Rough figures, taken from calculations and perturbed at random

When In at a site normally held by Hf immediately neighbouring Ba occupying one Hf site in monoclinic HfO2 (P21/c) is calculated with approximate HSE06, the binding energy associated with Ba_Hf(-2) + In_Hf(-1) → Ba_Hf–In_Hf(-3) is -0.07 eV.
We ran approximate HSE06 on a nearest-neighbor pair of a Fe atom occupying a Ga site and Cd on the Ga site in wurtzite GaN and found that its binding energy evaluated at the valence band's top is 0.26 eV.
When Sn in place of one In atom next to a vacant Ga site in CuAu-I ordered InGaAs2 (P-4m2) (an ordered alloy) is calculated with approximate HSE06 (remark: Sn_In–v_Ga can rearrange into a lower defect; v_Ga can rearrange into a lower defect), the defect-pair binding energy for Sn_In(+1) + v_Ga(-3) → Sn_In–v_Ga(-2) is 1.09 eV.
We ran approximate HSE06 on a complex of N replacing an O atom and a vacancy on the O site in Si2N2O (Cmc21) and found that its complex binding energy with E_F at mid-gap is 0.66 eV.
We ran approximate HSE06 on an extra, interstitial H atom beside S on the As site in zinc-blende GaAs and found that its pair binding energy at total charge 0 is 0.75 eV.
When Si substituting for Y beside N at an O site in cubic Y2O3 (Ia-3) is calculated with approximate HSE06, the energy gain upon N_O(-1) + Si_Y(+1) → N_O–Si_Y(0) is 0.48 eV.
When a nearest-neighbor pair of an O vacancy and a vacancy on the O site in theta-Al2O3 (C2/m) is calculated with approximate HSE06, the association energy for v_O(0) + v_O(+2) → v_O–v_O(+2) is 0.33 eV.
When Sc substituting for Hf paired with substitutional Si on the Hf sublattice in HfZrO4 (Pc) (an ordered alloy) is calculated with approximate HSE06 (remark: some electrons of Sc_Hf–Si_Hf(-3) may be the host's own; some electrons of Si_Hf(-2) may be the host's own), the binding energy (positive if they attract) (Sc_Hf(-1) + Si_Hf(-2) → Sc_Hf–Si_Hf(-3)) is -0.2 eV.
We ran approximate HSE06 on Ge in place of one Zr atom paired with a Ti_Zr substitution in baddeleyite (ZrO2) and found that its pair binding energy (Ge_Zr(0) + Ti_Zr(0) → Ge_Zr–Ti_Zr(0)) is 0.24 eV.
When substitutional Sr on the La sublattice beside a N_O substitution in hexagonal La2O3 is calculated with approximate HSE06 (remark: N_O(+4) may not be converged), the fixed-charge binding energy (q = +3) is 0.64 eV.
We ran approximate HSE06 on the nearest-neighbour configuration of B occupying one N site and O at a site normally held by N in h-BN (P63/mmc) and found that its binding energy (positive if they attract) (between neutral defects) is 3.07 eV.
We ran approximate HSE06 on the Ga-on-Al substitution in the first coordination shell of Zn at a site normally held by Al in wurtzite AlN and found that its stabilization energy of the pair in Ga_Al(0) + Zn_Al(0) → Ga_Al–Zn_Al(0) is -0.16 eV.
When Sn on Ga's site next to a vacancy of O in InGaZnO4 (P2/m) (an ordered alloy) is calculated with approximate HSE06, the equilibrium binding energy at the conduction band's bottom is 1.33 eV.
When a nearest-neighbor pair of a Zn atom at an interstitial site and Mg on the Zn site in wurtzite ZnO is calculated with approximate HSE06 (remark: Mg_Zn–Zn_i(+2) has rearranged away from the named sites), the neutral-state association energy is 0.09 eV.
We ran approximate HSE06 on the first-neighbour pair formed by the H_i defect and the Sn_Si substitutional defect in α-quartz SiO2 and found that its binding energy, neutral complex from neutral partners is 2.01 eV.
We ran approximate HSE06 on Sc on Si's site next to interstitial C in 4H-SiC (remark: Sc_Si–C_i(+3) can rearrange into a lower defect; Sc_Si–C_i(+3) may not be converged) and found that its association energy for Sc_Si(0) + C_i(+2) + h⁺ → Sc_Si–C_i(+3) is 0.87 eV.
We ran approximate HSE06 on the Al_Ti-V_O complex in rutile TiO2 (remark: sensitive to the host's soft mode) and found that its fixed-charge binding energy for Al_Ti(0) + v_O(+2) → Al_Ti–v_O(+2) is 0.01 eV.
When a single Si atom replacing Ge and one Si atom in place of a host Ge atom side by side in germanium is calculated with approximate HSE06, the complex binding energy with E_F at the valence band's top is 0.24 eV.
When interstitial C as a nearest neighbour of P occupying one C site in diamond is calculated with approximate HSE06, the stabilization energy of the pair in P_C(+1) + C_i(+1) → P_C–C_i(+2) is -0.43 eV.
When a complex of a single B atom replacing Mg and substitutional Li on the Mg site at nearest-neighbour separation in rock-salt MgO is calculated with approximate HSE06, the binding energy of the pair in charge state +1 is 0.54 eV.
We ran approximate HSE06 on the Sc vacancy immediately neighbouring Zr occupying one Sc site in cubic Sc2O3 (Ia-3) (remark: the host may rearrange around Zr_Sc–v_Sc(+1)) and found that its charge-conserving binding energy for Zr_Sc(+1) + v_Sc(0) → Zr_Sc–v_Sc(+1) is 0.66 eV.
We ran approximate HSE06 on In at a Cd site beside substitutional Cl on the Te sublattice in zinc-blende CdTe and found that its binding energy (Fermi level at the valence band's top) is -0.51 eV.
When a La_Hf substitution next to the O vacancy in hafnon (HfSiO4) is calculated with approximate HSE06, the reaction energy gain for La_Hf(0) + v_O(+2) → La_Hf–v_O(+2) is 1.22 eV.
We ran approximate HSE06 on the Ge_Si-Zn_Si complex in silicon and found that its binding energy (positive if they attract) (Fermi level at the valence band's top) is -0.12 eV.
When Si on the In sublattice as a nearest neighbour of substitutional C on the P site in zinc-blende InP is calculated with approximate HSE06, the pair binding energy for a Fermi level at the valence band's top is 0.63 eV.
When a nearest-neighbor pair of a V_Si vacancy and Ti in place of one Si atom in β-Si3N4 is calculated with approximate HSE06 (remark: Ti_Si–v_Si(-4) may not be converged; Ti_Si–v_Si can rearrange into a lower defect; v_Si(-4) may not be converged; v_Si can rearrange into a lower defect), the binding energy with the Fermi level at the conduction band's bottom is -0.97 eV.
When a missing fluorine atom beside the fluorine vacancy in fluorite CaF2 is calculated with approximate HSE06, the E_B (neutral) is 0.25 eV.
We ran approximate HSE06 on a vacant silicon site beside a Sb_Si substitution in SiGe, ordered as zinc blende (the real alloy is random) (remark: Sb_Si–v_Si(+1) can rearrange into a lower defect; Sb_Si–v_Si can rearrange into a lower defect) and found that its association energy for Sb_Si(+1) + v_Si(0) → Sb_Si–v_Si(+1) is 0.36 eV.
When the Ca_Ga-H_i pair in monoclinic Ga2O3 is calculated with approximate HSE06, the binding energy of the pair in charge state 0 is 0.83 eV.
We ran approximate HSE06 on a nearest-neighbor pair of a F atom at an interstitial site and a N atom occupying an O site in bixbyite In2O3 (remark: N_O–F_i(+1) can rearrange into a lower defect; the host may rearrange around N_O–F_i(+1); N_O–F_i can rearrange into a lower defect; F_i can rearrange into a lower defect) and found that its association energy for N_O(+2) + F_i(-1) → N_O–F_i(+1) is 1.17 eV.